Machine-learning estimates, not calculations

At the surrogate r2SCAN level, Sbᵢ diffusion in fluorite-type calcium difluoride (singly positive) shows a migration barrier of 1.11 eV.

According to ML-estimated HSE06, the Co–Ga complex (Coᵢ–Ga_Mg) in periclase (magnesium monoxide) (remark: shallow levels aren't counted) has a (3+/2+) triple donor level above the valence band of 2.54 eV.

At the ML-estimated HSE06 level, the W–As complex (WIn–AsIn) in cubic diindium trioxide shows a binding energy of the complex (positive = bound) for As_In[0] + W_In[3+] ⇌ (As_In-W_In)[3+] of 0.66 eV.

At the ML-HSE06 level, Na on Al's site next to Zn on Al's site in alpha-Al2O3 [R-3c] (remark: shallow levels aren't counted) shows a (2+/1+) double donor level above the valence band of 0.31 eV.

At the ML-HSE06 level, the Cu–Co complex (Cuᵢ–Coᵢ) in zinc-blende gallium monoarsenide [F4̄3m] (remark: shallow levels aren't counted) shows a (2+/0) transition level above the valence band of 0.95 eV.

At the estimated HSE06 level, the Na–Ta complex (Naᵢ–Ta_Hf) in baddeleyite-type hafnium(IV) oxide (remark: shallow levels aren't counted) shows a (2+/1+) double donor level above the valence band of 4.25 eV.

At the ML-r2SCAN level, Bi migration by the vacancy mechanism in SiC [F-43m] (3C, on C's site, paired with a vacancy of C, charge +1) shows a migration barrier of 6.24 eV.

At the ML-estimated HSE06 level, the S–P complex (SGe–PSi) in zinc-blende Si₀.₅Ge₀.₅ [F4̄3m] (an ordered alloy) shows a binding energy of the complex (positive = bound) for neutral defects of 1.12 eV.

According to ML-estimated HSE06, Cd on Si's site next to Ga on Si's site in alpha-quartz SiO2 [P3221] has a binding energy of the complex (positive = bound) for Cd_Si[1−] + Ga_Si[1−] ⇌ (Cd_Si-Ga_Si)[2−] of -0.35 eV.

At the estimated HSE06 level, the Be–S complex (Beᵢ–S_N) in disilicon dinitride oxide [Cmc2₁] shows a binding energy of the complex (positive = bound) for p-type limit, EF = Ev of -1.44 eV.

At the ML-estimated r2SCAN level, Auᵢ diffusion in rutile titanium(IV) oxide (singly negative) shows a migration barrier of 1.23 eV.

According to ML-estimated HSE06, the H–Sb complex (Hᵢ–Sb_Zn) in wurtzite zinc monoxide has a binding energy of the complex (positive = bound) for Sb_Zn[1+] + Hᵢ[1+] + 2 e⁻ ⇌ (Sb_Zn-Hᵢ)[0] of 0.1 eV.

According to estimated HSE06, the Li–vacancy complex (Liᵢ–V_N) in hexagonal gallium mononitride (remark: shallow levels aren't counted) has a (1+/0) donor level above the valence band of 2.41 eV.

According to estimated r2SCAN, Agᵢ diffusion in tetragonal zirconium(IV) oxide (singly positive) has a migration barrier of 1.64 eV.

At the surrogate HSE06 level, the C–Si complex (Cᵢ–Si_Hf) in ordered Hf₀.₅Zr₀.₅O₂ [Pc] (an ordered alloy) (remark: shallow levels aren't counted) shows a (2+/0) transition level above the valence band of 3.36 eV.

According to ML-predicted HSE06, In on Si's site next to a vacancy of Zr in ZrSiO4 [I41/amd] has a binding energy of the complex (positive = bound) for neutral defects of 1.88 eV.

At the ML-HSE06 level, the Si–Se complex (SiC–SeC) in cubic diamond (carbon) shows a binding energy of the complex (positive = bound) for Se_C[1+] + Si_C[0] ⇌ (Se_C-Si_C)[1+] of -0.85 eV.

At the estimated HSE06 level, the Zn–Ca complex (ZnGa–CaGa) in indium gallium zinc oxide [P2/m] (an ordered alloy) shows a binding energy of the complex (positive = bound) for EF = Ev + Eg/2 of -0.42 eV.

According to ML-HSE06, the Nb–Fe complex (NbMo–FeMo) in molybdenite (moly disulfide) [P6₃/mmc] has a binding energy of the complex (positive = bound) for Fe_Mo[0] + Nb_Mo[1−] ⇌ (Fe_Mo-Nb_Mo)[1−] of -0.13 eV.

At the ML-predicted HSE06 level, the F–Mg complex (Fᵢ–Mg_Zn) in sphalerite zinc monoselenide shows a binding energy of the complex (positive = bound) for Mg_Zn[0] + Fᵢ[1−] ⇌ (Mg_Zn-Fᵢ)[1−] of 0.28 eV.

According to ML-estimated HSE06, Mn on B's site next to interstitial vanadium (V, which isn't a vacancy) in BN [F-43m] (remark: shallow levels aren't counted) has a donor ionization energy (1+/0) of 2.06 eV.

At the estimated HSE06 level, vanadium in an interstitial position next to Na in an interstitial position in diamond cubic elemental silicon [Fd3̄m] (remark: shallow levels aren't counted) shows a (2+/1+) double donor level above the valence band of 0.57 eV.

According to ML-predicted HSE06, Ruᵢ diffusion in zinc-blende boron monoarsenide (net charge +4) has a migration barrier of 2.89 eV.

At the ML-estimated r2SCAN level, O migration by the interstitial mechanism in GaSb [F-43m] (zinc-blende, charge -2) shows a migration barrier of 1.62 eV.

According to estimated HSE06, the Zn–S complex (ZnSn–SO) in tetragonal rutile tin(IV) oxide (remark: shallow levels aren't counted) has a (5+/4+) transition level above the valence band of 0.51 eV.

At the surrogate HSE06 level, the Si–Fe complex (SiW–FeW) in 2H-tungsten(IV) sulfide [P6₃/mmc] shows a binding energy of the complex (positive = bound) for n-type limit, EF = Ec of -1.19 eV.

At the estimated HSE06 level, the Ti–Ba complex (TiAl–BaAl) in wurtzite aluminium nitride [P6₃mc] shows a binding energy of the complex (positive = bound) for n-type limit, EF = Ec of -0.26 eV.

At the surrogate r2SCAN level, F migration by the interstitial mechanism in TiSi2 [Fddd] (C54) shows a migration barrier of 0.81 eV.

At the ML-HSE06 level, the Ti–Cl complex (TiSi–ClO) in hafnium(IV) silicate [I4₁/amd] shows a binding energy of the complex (positive = bound) for Cl_O[1+] + Ti_Si[2+] ⇌ (Cl_O-Ti_Si)[3+] of 0.57 eV.

According to surrogate HSE06, the Sc–Fe complex (ScTi–FeTi) in antiferrodistortive strontium titanium trioxide has a binding energy of the complex (positive = bound) for Fe_Ti[1+] + Sc_Ti[1−] ⇌ (Fe_Ti-Sc_Ti)[0] of 0 eV.

At the estimated HSE06 level, the Te–As complex (TeGe–AsGe) in diamond-cubic germanium (remark: shallow levels aren't counted) shows a (2+/1+) double donor level below the conduction band of 0.54 eV.

At the ML-r2SCAN level, Reᵢ diffusion in rhombohedral lithium metatantalate (triply positive) shows a migration barrier of 2.44 eV.